Within ML-DFT-r2SCAN, a solid solution of barium in tungsten at a temperature of 500 K is found to have a free energy of segregation to grain boundaries of -3.08 eV. amorphous Y-Zr-O (cation ratio Y:Zr = 56:44) was studied in ML-r2SCAN with HSE06's shift (remark: a learned potential made the glass; this method failed a lab check), where its predicted Tauc gap equals 5.26 eV. Within ML-HSE06 + spin-orbit coupling, Si0.8125Ge0.1875/Si0.5Ge0.5 on Ge0.875Sn0.125(001) (remark: this method failed a lab check) is found to have an electron barrier from the first layer into the second of 0.25 eV. Within ML-DFT-r2SCAN, the (110) facet of CaPb<sub>2</sub>O<sub>5</sub> (calcium lead oxide) (Cmcm) is found to have an ionization energy of 6.31 eV.